Surrogate-model predictions

{"formula": "Fd-3m PrMg2(111) on Fm-3m Ag(100)", "xc": "ML-estimated r2SCAN+rVV10", "work of separation [J/m²]": 1.95}
{"formula": "Pt3Si(11-1) on ilmenite-type CaSnO3(0001)", "xc": "ML-estimated r2SCAN+rVV10", "remark": "this method failed a lab check: work of separation", "work of separation [J/m²]": 1.11}
{"formula": "InBi(001) on InBO3(10-14)", "xc": "ML-estimated r2SCAN+rVV10", "remark": "this method failed a lab check: work of separation", "work of separation [J/m²]": 0.42}
{"formula": "Y2C(0001) on FeP2(010)", "xc": "ML-estimated r2SCAN+rVV10", "remark": "this method failed a lab check: work of separation", "work of separation [J/m²]": 2.88}
{"formula": "CaAg(010) on monoclinic MoTe2(001)", "xc": "ML-estimated r2SCAN+rVV10", "work of separation [J/m²]": 1.13}
{"formula": "Ba3SnO(100) on HfTe3(001)", "xc": "ML-estimated r2SCAN+rVV10", "work of separation [J/m²]": 1.51}
{"formula": "Ta(110) on PbS(100)", "xc": "ML-estimated r2SCAN+rVV10", "remark": "this method failed a lab check: work of separation", "work of separation [J/m²]": 3.05}
{"formula": "HfN(100) on BAsO4(100)", "xc": "ML-estimated r2SCAN+rVV10", "remark": "this method failed a lab check: work of separation", "work of separation [J/m²]": 2.33}